Calculated results with some random noise added

1. monoclinic HfO2 (P21/c), interstitial F atom adjacent to N at a site normally held by O: approximate HSE06 (remark: N_O–F_i(+3) can rearrange into a lower defect; the host may rearrange around N_O–F_i(+3); N_O–F_i can rearrange into a lower defect; F_i can rearrange into a lower defect) binding energy (positive if they attract) (N_O(+4) + F_i(-1) → N_O–F_i(+3)) 2.35 eV